Estimates, from a fitted model

For each compound: ML-estimated melting point [kelvin]; ML-estimated formation enthalpy [eV/atom]; ML-estimated θ_D [kelvin]
Tl₁₀Zn₃Cl₁₆, 606 -1.18 133
Er₂₆Rh₉Ru₈ (space group P4/mbm), 1368 -0.62 200
Yb₄H₄Ag, 985 -0.45 221
GdBi₂, 1319 -0.71 152
KNdO₂, 2120 -2.93 370
Cl₃SV, 485 -1.11 190
YbF, 1557 -3.02 258
MnGe₂ (space group I4/mcm), 1028 -0.07 389